N3 Zn1 Zr4 (space group P6_3/mmc), neutral vacant Zn site, in the zinc-rich limit
functional: ML-DFT (r2SCAN)
ΔE_f: 2.04 eV

Ba2 Br2 Cu3 O4 (space group I4/mmm), T = 300 K
functional: ML-DFT (r2SCAN)
κ_lat without phonon-isotope scattering: 2.56 W/m·K

Ga1 O2 Sb1 Zn2 (space group P6_3mc)
functional: ML-r2SCAN+rVV10
predicted band-gap energy: 0.00 eV

Ag1 Bi1 O8 W2 (space group I-4)
functional: ML-DFT (r2SCAN)
remark: without LO-TO splitting
top zone-centre optical mode: 915 cm-1

In4 N1 P3 (space group Amm2)
functional: ML-r2SCANh
static ε_r: 13.6

N7 Pb2 Sc8(0001) slab (space group P6_3/mmc)
functional: ML-r2SCAN+rVV10
surface energy γ: 0.32 J/m2

cubic YMg (100) on trigonal BaMg2P2 (10-11), lattice match 3
functional: ML-r2SCAN+rVV10 with HSE06 band edges
remark: this method failed a lab check
Schottky barrier to the conduction band: 0.00 eV

InGaP (In fraction 0.3125)–InGaAs (In fraction 0.1875) heterointerface (substrate: In0.4375Ga0.5625P(001))
functional: ML-HSE06 + SOC
remark: this method failed a lab check
CBO (In0.1875Ga0.8125As relative to In0.3125Ga0.6875P): -0.46 eV

tetragonal silver indium selenide (110)/α-Ge3N4 (10-10) stack
functional: ML-r2SCAN+rVV10
remark: this method failed a lab check
work of separation: 1.36 J/m2

gold (110)/1L germanium selenide contact
functional: ML-r2SCAN+rVV10
unrelaxed W_sep: 1.11 J/m2

La6 Mg3 O16 W1 Y1 (space group P-1)
functional: ML-DFT (r2SCAN)
average linear thermal expansion coefficient at 300 K: 9.9 ×10⁻⁶ K⁻¹

amorphous SiO2/HfO2 interface modified by a layer of tin oxide
functional: ML-DFT (r2SCAN)
remark: a learned potential made the glass; this method failed a lab check; the HfO2 is largely crystalline
gate threshold voltage shift: -0.016 V

Zr (space group P6_3/mmc), dilute-limit Cu incorporation
functional: ML-DFT (r2SCAN)
dissolution energy from the elemental solute: 0.58 eV

bilayer Ni2PTe2
functional: ML-r2SCAN+rVV10
remark: this method failed a lab check
work of separation: 0.361 J/m2

amorphous Si8As41Te51 (at.%)
functional: ML-r2SCAN with HSE06's shift
remark: a learned potential made the glass; this method failed a lab check
predicted optical band gap E_g from the Tauc plot: 0.80 eV

Cu2 Fe1 Mg2 Sc10 Sr1 (space group P4/mbm)
functional: ML-DFT (r2SCAN)
E_f: -0.01 eV/atom

Al1 O4 Sb1(310) slab (space group I4_1md)
functional: ML-r2SCAN+rVV10
surface energy γ: 1.86 J/m2

cadmium (10-10)/1L zirconium nitride chloride contact
functional: ML-r2SCAN+rVV10 with HSE06 band edges
remark: this method failed a lab check
Schottky barrier to the conduction band: 0.16 eV

YSn2TaN4 (space group P1)
functional: ML-r2SCAN+rVV10
hole mass: 0.56 mₑ

Mg5 Mn1 O8 V2 (space group I2_12_12_1)
functional: ML-r2SCAN+U
G-modulus: 113 GPa

Cu2 Ga1 O4 (space group P4_122)
functional: ML-hybrid DFT (HSE06)
predicted band-gap energy: 1.75 eV

Al2 Cu2 S1 Te3 (space group C2), F in an interstitial position, in the growth limit that most favours this defect
functional: ML-r2SCAN+rVV10 with HSE06 band edges
remark: further charges may be stable
defect formation energy E^f for a mid-gap Fermi level: 1.23 eV

K2AgVS4 (space group Fddd), at 300 K
functional: ML-r2SCAN+rVV10
κ_lat without phonon-isotope scattering: 0.49 W/m·K

Ge1 In2 Y5 (space group I4/mcm)
functional: ML-DFT (r2SCAN)
G-modulus: 32.3 GPa